Machine-learning estimates, not calculations

According to surrogate r2SCAN, Br migration by the interstitial mechanism in YOF (R-3m) (rhombohedral, charge +3) has a hopping barrier for long-range diffusion of 1.67 eV.

At the ML-HSE06 level, La on Al's site next to Sn on Al's site in wurtzite AlN (P63mc) shows a binding energy (positive if they attract) (La_Al(+1) + Sn_Al(+1) → La_Al–Sn_Al(+2)) of -0.3 eV.